Estimates for ideal, clean interfaces

According to ML-r2SCAN+rVV10, P6/mmm LaZn5(0001) on Pm-3m ScPd3(111) has a W<sub>sep</sub> of 3.38 J/m^2.